These calculated values have been blurred a little, so none is exact.

What does approximate HSE06 with spin–orbit coupling give for the segregation energy E<sub>seg</sub> from the bulk of Se for Si in plane 1 (site 1, with 2 Ge and 2 Si as neighbours) at a contact of amorphous Ti0.50(Si,Ge)0.50 on Si0.5Ge0.5, sample 11? about -1.4 eV.
Using approximate HSE06 with spin–orbit coupling, we find that the segregation energy E<sub>seg</sub> from the bulk for the sulfur impurity occupying silicon site 4 in plane 2, surrounded by 4 Si, at an amorphous Ti<sub>0.33</sub>Si<sub>0.67</sub> contact on silicon (sample 4) is about -2.1 eV.
The predicted segregation energy E<sub>seg</sub> from the bulk for the selenium impurity occupying silicon site 1 in plane 1, surrounded by 4 Si, at an amorphous Ti<sub>0.33</sub>Si<sub>0.67</sub> contact on silicon (sample 2), using approximate r2SCAN (VASP, relaxed), is -1.5 eV.
With approximate HSE06 (VASP, unrelaxed, k points: 2), the segregation energy E<sub>seg</sub> from the bulk for As in a void of the film (site 1, with 1 Ti, 3 Ge and 4 Si as neighbours) at a contact of amorphous Ti0.50(Si,Ge)0.50 on Si0.5Ge0.5, sample 14 is 3.73 eV.
Next is the antimony impurity occupying silicon site 1 in plane 5, surrounded by 4 Si, at an amorphous Ti<sub>0.50</sub>Si<sub>0.50</sub> contact on silicon (sample 14), where approximate r2SCAN (VASP, relaxed, spin orbit: False) puts the segregation energy E<sub>seg</sub> from the bulk at about -0.27 eV.
With exchange and correlation described by approximate HSE06 with spin–orbit coupling, the segregation energy E<sub>seg</sub> from the bulk for the a-Ti<sub>0.50</sub>Si<sub>0.50</sub>/Si contact with Si-site Sn in the film (wide sample #6, site #10, neighbors 5 × Ti, 3 × Si) is 0.03 eV.
Checked the approximate HSE06 with spin–orbit coupling segregation energy E<sub>seg</sub> from the bulk for an amorphous Ti<sub>0.50</sub>Ge<sub>0.50</sub> contact on Ge (sample 2) with C at void site 1 of the film, next to 3 Ti and 1 Ge atoms and got about -0.8 eV.
Result for Ga in a void of the film (site 1, with 4 Ge and 1 Si as neighbours) at a contact of amorphous Ti0.33(Si,Ge)0.67 on Si0.5Ge0.5, sample 1, approximate r2SCAN (VASP, relaxed) level, segregation energy E<sub>seg</sub> from the bulk: 0.11 eV.
Going by approximate r2SCAN (VASP, relaxed), the segregation energy E<sub>seg</sub> from the bulk for Ga for Ge in the film (site 6, with 7 Ti, 1 Ge and 1 Si as neighbours) at a contact of amorphous Ti0.50(Si,Ge)0.50 on Si0.5Ge0.5, sample 4 should be about -0.20 eV.
